Estimated by a model fitted to DFT

| Compound | Method | Remark | Work of separation [J/m²] |
|---|---|---|---|
| cubic germanium telluride (111)/tetragonal manganese dioxide (100) junction | ML-r2SCAN+rVV10 | - | 0.9 |
| Fm-3m Pb(110) on Pm-3m MgPd(110) | ML-r2SCAN+rVV10 | - | 1.6 |
| orthorhombic Pd3Te2 (010)/chalcopyrite CaGeN2 (001) junction | ML-r2SCAN+rVV10 | this method failed a lab check: work of separation | 1.6 |
| cubic yttrium hexaboride (111)/tetragonal PdHg (101) junction | ML-r2SCAN+rVV10 | - | 1.9 |
| tetragonal molybdenum dioxide (100)/cubic TiIr3 (100) junction | ML-r2SCAN+rVV10 | - | 3.4 |
| orthorhombic InSbS3 (001)/cubic lanthanum nitride (100) junction | ML-r2SCAN+rVV10 | - | 0.7 |
| orthorhombic zinc orthostannate (001) [spinel (100)]/tetragonal silver indium sulfide (101) junction | ML-r2SCAN+rVV10 | - | 1.1 |
| hexagonal titanium diboride (10-12)/loellingite iron diarsenide (101) junction | ML-r2SCAN+rVV10 | this method failed a lab check: work of separation | 3.1 |
| cubic ruthenium aluminide (100)/tetragonal molybdenum disilicide (001) junction | ML-r2SCAN+rVV10 | - | 5.9 |
| P63/mcm Ti5Si3(10-11) on Cmcm Nb2B3(010) | ML-r2SCAN+rVV10 | - | 4.5 |
| tetragonal manganese aluminum (001)/kesterite-type Cu2ZnGeTe4 (001) junction | ML-r2SCAN+rVV10 | this method failed a lab check: work of separation | 2.2 |
| Pm-3m Fe4N(111) on Pnma YAlO3(110) | ML-r2SCAN+rVV10 | this method failed a lab check: work of separation | 1.8 |
| trigonal magnesium bromide (0001)/monoclinic gallium oxide (100) junction | ML-r2SCAN+rVV10 | - | 0.2 |
| cubic YMg (100)/tetragonal Mn3Ga (001) junction | ML-r2SCAN+rVV10 | - | 2.7 |
| R-3m Sr2NBr(10-14) on Pm-3m CsPbF3(110) | ML-r2SCAN+rVV10 | - | 0.7 |
| B2 NdHg (110)/orthorhombic distrontium silicide (100) junction | ML-r2SCAN+rVV10 | this method failed a lab check: work of separation | 1 |
| rhombohedral Bi2GeTe4 (0001)/trigonal titanium disulfide (0001) junction | ML-r2SCAN+rVV10 | - | 0.3 |
| titanium nitride (001) in contact with Y-terminated yttrium diboride (0001) (aluminium diboride structure) | ML-r2SCAN+rVV10 | this method has passed no lab check, and failed one on pairs that react | 1.7 |
| titanium (0001) in contact with ditantalum silicide (112) (CuAl2 structure) | ML-r2SCAN+rVV10 | this method has passed no lab check, and failed one on pairs that react | 4.7 |
| orthorhombic Ta5B6 (010)/trigonal tin disulfide (0001) junction | ML-r2SCAN+rVV10 | this method failed a lab check: work of separation | 2 |
| orthorhombic CaAg (001)/orthorhombic bismuth indate (100) junction | ML-r2SCAN+rVV10 | this method failed a lab check: work of separation | 2.1 |
| rhodium (001) in contact with B-terminated ditantalum boride (001) (CuAl2 structure) | ML-r2SCAN+rVV10 | this method has passed no lab check, and failed one on pairs that react | 5.6 |
| hexagonal zirconium (10-11)/hexagonal tungsten mononitride (0001) junction | ML-r2SCAN+rVV10 | - | 5.6 |
| hexagonal vanadium diboride (10-11)/cubic dititanium carbide (111) junction | ML-r2SCAN+rVV10 | - | 4.9 |